Machine-learning estimates, not calculations

ML-predicted HSE06 predicts that P on the O sublattice next to an interstitial Cr atom in beta-Ga2O3 [C2/m] has a binding energy when E_F lies at the host's own trapped hole's level of -3.16 eV.

ML-predicted HSE06 gives a tantalum atom occupying an aluminum site beside a hafnium atom occupying an aluminum site in wurtzite AlN a binding energy (positive if they attract) (Fermi level at the conduction band's bottom) of 1.5 eV.

surrogate HSE06 gives a nearest-neighbor pair of a lithium interstitial and substitutional oxygen on the carbon sublattice in 4H-SiC [P63mc] a pair binding energy (O_C(+2) + Li_i(+1) → O_C–Li_i(+3)) of -0.86 eV.

estimated HSE06 gives the N_O-Sc_Hf complex in monoclinic HfO2 a binding energy (positive if they attract) (between neutral defects) of 1.64 eV.

ML-predicted HSE06 gives Ca on the Ga sublattice and a single Y atom replacing Ga side by side in wurtzite GaN a charge-conserving binding energy for Ca_Ga(+1) + Y_Ga(0) → Ca_Ga–Y_Ga(+1) of 0.07 eV.

estimated HSE06 predicts that Y in place of one Al atom beside substitutional Hf on the Al sublattice in α-Al2O3 has a charge-conserving binding energy for Hf_Al(+1) + Y_Al(+1) → Hf_Al–Y_Al(+2) of -0.1 eV.

ML-estimated HSE06 predicts that the P_Zr substitutional defect immediately neighbouring the As-on-Zr substitution in HfZrO4 [Pc] (an ordered alloy) has a pair binding energy for a Fermi level at mid-gap of 0.63 eV.

ML-HSE06 gives Si on O's site next to interstitial H in bixbyite In2O3 a neutral binding energy of 1.2 eV.